# Approximate values from a learned model for possibly hypothetical materials

O4 P1 Y1 (space group I4₁/amd) by ML-HSE06 hybrid DFT => electronic permittivity 2.98